# Machine-learning estimates for possibly hypothetical materials (not simulated directly)

Calculations on CsBa₂PO₃NH in P2₁/c with ML-r²SCAN yield a shear modulus of 21.7 GPa.
With ML-r2SCAN+rVV10, we obtain for Sr₃Ca₂Si₂P₆ in Pmm2 an estimated band gap of 0.30 eV.
With ML-r²SCAN, we obtain for an isolated Cr solute atom in 3C-Ag a heat of solution from its element of 0.70 eV.
With ML-HSE06 + spin-orbit coupling, we obtain for a GaP/Hg₀.₂₅Cd₀.₁₈₇₅Mg₀.₅₆₂₅S₀.₇₅Te₀.₂₅ heterostructure, strained to CdSe (001) (remark: this method failed a lab check) a hole barrier from the first layer into the second of 0.80 eV.